# Learned estimates of DFT results for materials that may not exist (not first-principles results)

| formula | functional | remark | energy of formation per atom [eV atom⁻¹] |
|---|---|---|---|
| amorphous Si79Sr21 oxide | ML-DFT-r2SCAN | a learned potential made the glass | -3.0 |
| amorphous Si60Ti40 oxynitride with 14% N | ML-DFT-r2SCAN | a learned potential made the glass | -2.6 |
| non-crystalline Al₀.₈₈Sr₀.₁₂O₁.₁₅₇N₀.₁₈₈ | ML-DFT-r2SCAN | a learned potential made the glass | -2.8 |
| non-crystalline 55Ga₂O₃-34Y₂O₃-11La₂O₃ (mol%) | ML-DFT-r2SCAN | a learned potential made the glass | -2.9 |
| non-crystalline Ga₄₁Si₁₃Se₄₆ | ML-r²SCAN+D3 | a learned potential made the glass | -0.5 |
| non-crystalline Ge₄₁Si₁₂Te₄₇ | ML-r²SCAN+D3 | a learned potential made the glass | 0.1 |
| non-crystalline 50.4Al₂O₃-34.7SnO₂-14.9La₂O₃ (mol%) | ML-DFT-r2SCAN | a learned potential made the glass | -2.9 |
| non-crystalline 37.9La₂O₃-40SiO₂-22.1MgO (mol%) | ML-DFT-r2SCAN | a learned potential made the glass | -3.4 |
| non-crystalline Al₀.₆Si₀.₃₄La₀.₀₆O₀.₈₃₅N₀.₅₅₇ | ML-DFT-r2SCAN | a learned potential made the glass | -2.3 |
| amorphous Al51Te26Y16Ta7 oxynitride with 20% N | ML-DFT-r2SCAN | a learned potential made the glass | -2.4 |
| non-crystalline 60.6SiO₂-29Al₂O₃-10.3TiO₂ (mol%) | ML-DFT-r2SCAN | a learned potential made the glass | -3.0 |
| non-crystalline Sb₄₁As₃₁Se₂₈ | ML-r²SCAN+D3 | a learned potential made the glass | 0.0 |
| non-crystalline Sb₁₄Si₁₆S₇₀ | ML-r²SCAN+D3 | a learned potential made the glass | -0.4 |
| amorphous Si67Sc33 oxynitride with 34% N | ML-DFT-r2SCAN | a learned potential made the glass | -2.5 |
| non-crystalline As₅₁Ga₁₀S₃₉ | ML-r²SCAN+D3 | a learned potential made the glass | -0.1 |
| non-crystalline Si₀.₅₁Sr₀.₃₁Ti₀.₁₈O₁.₂₀₈N₀.₃₂₁ | ML-DFT-r2SCAN | a learned potential made the glass | -2.7 |
| amorphous Sb81Al12Sc7 oxynitride with 30% N | ML-DFT-r2SCAN | a learned potential made the glass | -1.4 |
| non-crystalline Si₂₁Se₅₅Te₂₄ | ML-r²SCAN+D3 | a learned potential made the glass | -0.2 |
| amorphous Zn15Se5S80 | ML-r²SCAN+D3 | a learned potential made the glass | -0.1 |
| non-crystalline 38La₂O₃-31Ta₂O₅-31Al₂O₃ (mol%) | ML-DFT-r2SCAN | a learned potential made the glass | -3.3 |
| amorphous Si73Mg27 oxynitride with 28% N | ML-DFT-r2SCAN | a learned potential made the glass | -2.3 |
| non-crystalline 84.4SiO₂-14.5La₂O₃-1.2Sc₂O₃ (mol%) | ML-DFT-r2SCAN | a learned potential made the glass | -3.1 |
| non-crystalline 48.4La₂O₃-36.1SiO₂-15.6Al₂O₃ (mol%) | ML-DFT-r2SCAN | a learned potential made the glass | -3.5 |
| non-crystalline Si₀.₃₆Ta₀.₃₄Mg₀.₂₂Ti₀.₀₈O₁.₀₇₉N₀.₅₈₁ | ML-DFT-r2SCAN | a learned potential made the glass | -2.2 |